Estimated by a model fitted to DFT

Within ML-estimated HSE06, a F–Cr defect pair (F_i–Cr_i) in ferroelectric orthorhombic hafnium(IV) oxide (remark: shallow levels aren't counted) is found to have a transition level above valence band (+3/+2) of 1.26 eV.